# Learned estimates of DFT results for materials that may not exist

Calculations on In5As3Se3 [Pmm2] with ML-DFT-r2SCAN yield a polaron effective mass m*_p (electron) of 0.080 m₀.
Calculations on orthorhombic SnBr2 [#62] with ML-r²SCAN+rVV10 and r²SCAN yield a polaron effective mass m*_p (electron) of 1.54 m₀.
Calculations on monoclinic Hg3Be4Te7 [#5] with ML-DFT-r2SCAN yield a polaron effective mass m*_p (electron) of 0.294 m₀.
Calculations on NdYGeS5 [Pbam] with ML-DFT-r2SCAN yield a polaron effective mass m*_p (electron) of 0.43 m₀.
Calculations on orthorhombic SrLaAgTe3 [#62] with ML-r²SCAN+rVV10 and r²SCAN yield a polaron effective mass m*_p (electron) of 0.91 m₀.
With ML-DFT-r2SCAN, we obtain for orthorhombic BiGdO3 [#33] a polaron effective mass m*_p (electron) of 2.87 m₀.
Calculations on orthorhombic InNbMoO7 [#29] with ML-DFT-r2SCAN yield a polaron effective mass m*_p (electron) of 4.6 m₀.
With ML-DFT-r2SCAN, we obtain for tetragonal Al2SeS2 [#109] a polaron effective mass m*_p (electron) of 0.51 m₀.
With ML-r²SCAN+rVV10 and r²SCAN, we obtain for orthorhombic LiScF4 [#60] a polaron effective mass m*_p (electron) of 14.0 m₀.
Calculations on monoclinic LaAgSnTe3 [#11] with ML-r²SCAN+rVV10 and r²SCAN yield a polaron effective mass m*_p (electron) of 0.58 m₀.
Calculations on triclinic BeSiHgSb2S8 [#1] with ML-r²SCAN+rVV10 and r²SCAN yield a polaron effective mass m*_p (electron) of 1.23 m₀.
Calculations on orthorhombic Sr2MgTe3 [#62] with ML-r²SCAN+rVV10 and r²SCAN yield a polaron effective mass m*_p (electron) of 0.58 m₀.
Calculations on KBrO3 [R3c] with ML-DFT-r2SCAN yield a polaron effective mass m*_p (electron) of 3.33 m₀.
Calculations on triclinic Ba2Ac2Zn3IN5 [#2] with ML-DFT-r2SCAN yield a polaron effective mass m*_p (electron) of 0.63 m₀.
Calculations on monoclinic Ca2BiSbO6 [#14] with ML-DFT-r2SCAN yield a polaron effective mass m*_p (electron) of 0.92 m₀.
Calculations on orthorhombic Ca2LaTaN4 [#31] with ML-DFT-r2SCAN yield a polaron effective mass m*_p (electron) of 1.32 m₀.